Estimates, from a fitted model

For each compound: ML-estimated effective mass [m₀]; ML-estimated high-frequency dielectric constant; ML-estimated dielectric constant; ML-estimated tensile modulus [GPa]
Cl15 Ir2 K7 is 7.9, 3.2, 5.7, 18.8
Ge0.19Ba0.81Se is 0.57, 5.8, 14.3, 54
Ba4 H1 O12 Ta3 is 1.0, 4.3, 33.0, 164
La1 Mg3 P3 is 0.60, 9, 19.3, 95
Fe1 Ir1 Ni3 O6 is 3.5, 5.9, 11.8, 170
Cl1 Tb1 Te1 is 0.63, 6.6, 13.4, 58
Br2O5 is 1.6, 3.8, 8.1, 28.3
Cd1 Dy2 Te4 (Pnma) is 0.26, 7.8, 14.3, 44.2
P2 Sr2 Zn1 is 0.41, 7.8, 14.7, 77
Ag1 Gd1 O8 Se2 (Pmc21) is 0.53, 3.4, 9.4, 61
Cd1.45In1.1Hf0.09Sn0.36O4 is 0.21, 4.2, 17.3, 138
PdCl is 1.3, 6.9, 8.2, 31.4
PSI0.7N0.3 is 1.0, 5.5, 7.7, 19.6
Cs3 Gd1 S3 is 0.62, 3.8, 8.7, 25.0
Br6 Cl1 Cs3 Eu2 is 0.38, 2.6, 6.0, 20.2
Zn3.26Cd0.74Se4 is 0.13, 6.0, 9.2, 68
Ge1 Sb2 Zn1 is 0.032, 16, 16.8, 72
RbLiSe is 0.30, 3.8, 8.1, 34.4
Pb0.55Ge0.45Se is 0.20, 13, 32.3, 39.9
Br1 Lu1 Se1 is 0.61, 4.8, 10.4, 42.1
Cd1.45In1.1Ti0.1125Sn0.3375O4 is 0.22, 4.3, 18.7, 137